formula & symmetry & system & functional & surface energy γ [J/m^2] \\
\hline
NiGaAl & I4₁md & (116) surface plane & ML-r2SCAN meta-GGA & 1.40 \\
BaLa₃Cu₉As₁₀ & R3̄m & (101̄1) surface plane & ML-r2SCAN meta-GGA & 0.68 \\
La₂Y₄GeO₁₁ & Ibam & (010) surface plane & ML-r2SCAN meta-GGA & 1.19 \\
Mo₂Be₃Sn & P6₃/mmc & (101̄0) surface plane & ML-r2SCAN meta-GGA & 1.78 \\
Sr3Mg2BeTe6 & C2/c & (11-1) surface & ML-r²SCAN+rVV10 & 0.46 \\
Li2CaO2 & I4/mmm & (116) surface & ML-r2SCAN meta-GGA & 0.80 \\
CaNiN2 & Amm2 & (100) surface & ML-r2SCAN meta-GGA & 1.04 \\
La₆NiRh₂ & P2₁/c & (100) surface plane & ML-r2SCAN meta-GGA & 0.72 \\